Calculated results with some random noise added

Compound & Symmetry & Case & Theory & Remark & Result \\
\hline
beta-Si3N4 & - & Si_N-Si_N complex & approximate hybrid DFT (HSE06) & - & transition level (2+/0) above E_v 0.64 eV \\
α-quartz SiO2 & P3221 & V_Si-H_i complex & approximate hybrid DFT (HSE06) & v_Si–H_i(-1) may not be converged & acceptor level (0/-) above E_v 3.54 eV \\
3C-SiC & F-43m & C_Si-C_Si complex & approximate hybrid DFT (HSE06) & - & donor level (+/0) above E_v 0.66 eV \\
ordered Hf0.5Zr0.5O2 & Pc & V_O-V_Zr complex, an ordered alloy & approximate hybrid DFT (HSE06) & - & triple acceptor level (2-/3-) above E_v 5.39 eV \\
wurtzite AlN & - & Ti_Al-Zn_Al complex & approximate hybrid DFT (HSE06) & - & donor level (+/0) above E_v 0.58 eV \\
cubic In2O3 & - & Ti_In-O_i complex & approximate hybrid DFT (HSE06) & - & double donor level (2+/+) above E_v 0.3 eV \\
B1 MgO & - & V_Mg & approximate hybrid DFT (HSE06) & - & donor level (+/0) above E_v 0.09 eV \\
ZnGaInO4 & P2/m & Zn_Ga-V_Ga complex, an ordered alloy & approximate hybrid DFT (HSE06) & the host may rearrange around Zn_Ga–v_Ga(-1) & transition level (-/3-) above E_v 1.64 eV \\
monoclinic ZrO2 & - & F_O-Y_Zr complex & approximate hybrid DFT (HSE06) & - & acceptor level (0/-) above E_v 5.59 eV \\
α-Al2O3 & R-3c & F_O-H_i complex & approximate hybrid DFT (HSE06) & - & transition level (2+/0) above E_v 4.18 eV \\
alpha-GaN & - & Be_Ga-Mn_Ga complex & approximate hybrid DFT (HSE06) & - & acceptor level (0/-) above E_v 0.79 eV \\
cubic Y2O3 & Ia-3 & Zr on Y's site next to a vacancy of O & approximate hybrid DFT (HSE06) & at or just beyond a band edge in HSE06 & triple acceptor level (2-/3-) above E_v 5.83 eV \\
diamond cubic Si & Fd-3m & As_Si-C_i complex & approximate hybrid DFT (HSE06) & at or just beyond a band edge in HSE06 & double donor level (2+/+) above E_v 0.04 eV \\
zircon-type ZrSiO4 & - & F_O-V_Zr complex & approximate hybrid DFT (HSE06) & the host may rearrange around F_O–v_Zr(+2); a lower state of F_O–v_Zr(+2) may be missing; the host may rearrange around F_O–v_Zr(+1) & double donor level (2+/+) above E_v 0.95 eV \\
zinc-blende GaAs & F-43m & Si on As's site next to Si on As's site & approximate hybrid DFT (HSE06) & - & acceptor level (0/-) above E_v -0.08 eV \\
zinc-blende InP & F-43m & P on In's site next to S on P's site & approximate hybrid DFT (HSE06) & at or just beyond a band edge in HSE06 & double donor level (2+/+) above E_v -0.26 eV \\
monoclinic HfO2 & P21/c & La_Hf-Sn_Hf complex & approximate hybrid DFT (HSE06) & the host may rearrange around La_Hf–Sn_Hf(+1) & donor level (+/0) above E_v 0.24 eV \\